These calculated values have been blurred a little, so none is exact.

The approximate r2SCAN 3D migration barrier for Cu$_{\mathrm{i}}$ migration in cubic BN (boron nitride) (F$\bar{4}$3m, zinc-blende, +1 charge state) is 0.7 eV.
System: Mn$_{\mathrm{i}}$ migration in GaN (gallium mononitride) (+2 charge state, unpaired electrons: 5); functional: approximate r2SCAN; migration barrier in the (0 0 1) plane: 1.2 eV.
Property: migration barrier height along [0 0 1]; system: S$_{\mathrm{i}}$ migration in orthorhombic HfO$_2$ (hafnium(IV) oxide) (Pca2$_1$, polar orthorhombic, -2 charge state); approximate HSE06 value: about 1.3 eV.
Note on vacancy-mediated Pt diffusion on the Cu sublattice in Cu (copper): 3D migration barrier with approximate r2SCAN is about 1.26 eV.
The approximate HSE06 migration barrier in the (0 0 1) plane for Br$_{\mathrm{i}}$ migration in tetragonal TiO$_2$ (titanium(IV) oxide) (I4$_1$/amd, anatase, -1 charge state) is about 0.93 eV.
Estimated migration barrier in the (0 0 1) plane for Zn migration by the interstitial mechanism in GaN (P63mc, wurtzite, charge +2) (approximate r2SCAN): 1.2 eV.
We consider Ga$_{\mathrm{i}}$ migration in cubic BN (boron nitride) (F$\bar{4}$3m, zinc-blende, +1 charge state), for which the approximate HSE06 3D migration barrier is 5.74 eV.
Estimated 3D migration barrier for vacancy-mediated Fe diffusion on the In sublattice in cubic In$_2$O$_3$ (diindium trioxide) (Ia$\bar{3}$, bixbyite, -3 charge state, unpaired electrons: 5) (approximate r2SCAN): 2.07 eV.
Note that the approximate HSE06 3D migration barrier for vacancy-mediated P diffusion on the As sublattice in AlAs (aluminium arsenide) (-1 charge state) is about 2.33 eV.
Based on approximate HSE06, the 3D migration barrier for vanadium migration by the interstitial mechanism in Y3Al5O12 (Ia-3d, garnet, charge +4, unpaired electrons: 1) (remark: In r2SCAN a form with the displaced host atom further from the guest, or the host further rearranged, lies up to 0.2 eV below the lowest compact form) is estimated at 1.19 eV.
Note on Ti$_{\mathrm{i}}$ migration in hexagonal WS$_2$ (tungsten(IV) sulfide) (P6$_3$/mmc, bulk 2H, +1 charge state, unpaired electrons: 3): migration barrier in the (0 0 1) plane with approximate r2SCAN is 1.2 eV.
System: Mn$_{\mathrm{i}}$ migration in tetragonal HfSiO$_4$ (hafnium(IV) silicate) (I4$_1$/amd, zircon-type, neutral, unpaired electrons: 3); functional: approximate HSE06; migration barrier height along [0 0 1]: about 0.39 eV.
We report the approximate r2SCAN 3D migration barrier for Co$_{\mathrm{i}}$ migration in InP (indium monophosphide) (+1 charge state, unpaired electrons: 2) (remark: The search reached its limit of time before it had tried every likely hop, so a lower path is likelier than usual) as 0.5 eV.
